These calculated values have been blurred a little, so none is exact.

Modelling the (V(S) + Cl(S)) complex in sphalerite (zinc sulfide) with approximate r2SCAN meta-GGA, one finds that the metastable transition level above valence band (+3/+2) is about 1.40 eV.
In approximate HSE06 hybrid DFT, the top of the highest hop in which the guest moves associated with S migration by the vacancy mechanism in TiO2 (P42/mnm, rutile, on O's site, paired with a vacancy of O, charge +2) is 0.53 eV.
If approximate r2SCAN meta-GGA is used for S on N's site next to Ti on Al's site in wurtzite AlN (P63mc), the resulting lowest energy found relative to the nearest pair (charge +2, 3.64 Å apart) is about -0.24 eV.
For the (V(Si) + V(O)) complex in alpha-quartz silica (P3221), approximate HSE06 hybrid DFT gives the binding energy (positive if they attract) (between neutral defects) as 4.6 eV.
The energy relative to the main interface site (in place of Ga, in the interior of GaN) obtained with approximate r2SCAN meta-GGA for Mg in place of Ga or In at the interface of In0.25Ga0.75N on GaN(0001) (2.85×10¹⁴ per cm²) is 0.1 eV.
Q: What is the approximate r2SCAN meta-GGA binding energy (positive if they attract) (Hf_Ga(+1) + Ti_Ga(0) → Hf_Ga–Ti_Ga(+1)) for the (Ti(Ga) + Hf(Ga)) complex in beta-gallium oxide? A: about 0.10 eV.
The hole barrier for NiSi2 on Si(110), with segregated Bi (remark: this method failed its lab check), according to approximate r2SCAN with HSE06 band edges, is about 0.92 eV.
Note on In0.3125Al0.5Ga0.1875As/AlAs0.6875Sb0.3125 on GaP0.4375Sb0.5625(001): hole barrier from the first layer into the second with approximate HSE06+SOC is -0.32 eV.
